Ga1 N1 Ti2 in R3m was studied in ML-r²SCAN, where its real part of the relative permittivity at 633 nm equals 5.